Estimated by a model fitted to DFT

When YZn(100) with a Ta(110) overlayer is calculated with surrogate r²SCAN+rVV10, the interfacial work of separation is 3.36 J/m^2.

We ran surrogate r²SCAN+rVV10 on P6/mmm CoSn(10-10) on Pnma CsPbBr3(010) (remark: this method failed a lab check: work of separation) and found that its interfacial work of separation is 0.85 J/m^2.

We ran surrogate r²SCAN+rVV10 on In(101) with an Ir(111) overlayer and found that its interfacial work of separation is 3.31 J/m^2.

When ZrNi3(10-10) with a CoSi2(111) overlayer is calculated with surrogate r²SCAN+rVV10, the interfacial work of separation is 4.19 J/m^2.

When cubic CuI(110) with a SnSe(100) (Pnma) overlayer is calculated with surrogate r²SCAN+rVV10, the interfacial work of separation is 0.24 J/m^2.

When cubic CdS(110) with a Ni3Sn4(20-1) overlayer is calculated with surrogate r²SCAN+rVV10 (remark: this method failed a lab check: work of separation), the interfacial work of separation is 0.96 J/m^2.

When Fm-3m Rh(111) on P213 CoSi(111) is calculated with surrogate r²SCAN+rVV10, the interfacial work of separation is 4.4 J/m^2.

We ran surrogate r²SCAN+rVV10 on PbTe(110) with a PtSe2(0001) overlayer (remark: this method failed a lab check: work of separation) and found that its interfacial work of separation is 0.42 J/m^2.